Neural-network predictions for possibly hypothetical materials (not first-principles results).

We ran ML-DFT (r2SCAN) on V2MnB2 [P4/mbm] and found that its cohesion energy is 5.6 eV/atom.
When LiSr3TaO6 [P-1] is calculated with ML-DFT (r2SCAN), the width of the largest phonon bandgap is 51 cm-1.